Learned estimates of DFT results (not calculations)

Calculations on amorphous B0.8Mg0.2O1.4 on SiGe3 with ML-r2SCAN with hybrid band edges (remark: a learned potential made the glass; this method failed a lab check) yield a conduction band offset (B0.8Mg0.2O1.4 relative to SiGe3) of 3.99 eV.

Calculations on Pb(001) on Hf-ended SrHfO3(101) (orthorhombic perovskite structure) with ML-r2SCAN+rVV10 (remark: this method failed a lab check) yield a work of separation of 0.58 J/m^2.

Calculations on NiBr7 (P-6m2, No. 187) with ML-r2SCAN meta-GGA (remark: without LO-TO splitting) yield a top zone-centre optical mode of 251 1/cm.

Calculations on 65.8ZrO2-24.8La2O3-9.4Sc2O3 glass (mol%) with ML-r2SCAN with HSE06's shift (remark: a learned potential made the glass; this method failed a lab check) yield an estimated optical band gap Eg from the Tauc plot of 5.23 eV.

With ML-r2SCAN meta-GGA, we obtain for SrZnO2 (P3m1) an electronic contribution to the dielectric constant of 3.75.

Calculations on N vacancy in Mg3AlN3 (P63/mmc) with ML-DD-RSH-CAM (remark: further charges may be stable) yield a donor level (0/+) above Ev of 3.30 eV.

Calculations on Ba3Cr2Zn2P4 (P-3m1, No. 164) with ML-r2SCAN meta-GGA yield an enthalpy of formation of -0.86 eV per atom.

With ML-r2SCAN meta-GGA, we obtain for Li6Pr3Hf4Ge8 (Imm2, No. 44) an elastic shear modulus of 58 GPa.

With ML-HSE06+SOC, we obtain for the CdSe/ZnSe0.375Te0.625 heterojunction, pseudomorphic on In0.3125Ga0.6875As(110) (remark: this method failed a lab check) a conduction band offset (ZnSe0.375Te0.625 relative to CdSe) of 1.08 eV.

With ML-r2SCAN+rVV10, we obtain for Ge44Te22Se34 glass (remark: a learned potential made the glass) a mass density of 4.98 g/cc.

Calculations on Fe3Si deposited on Si(110) with ML-r2SCAN meta-GGA yield an interface energy of 2.14 J/m^2.

With ML-r2SCAN meta-GGA, we obtain for LuSi3As3O12 (P1, No. 1) a valence-band hole effective mass of 6.6 m0.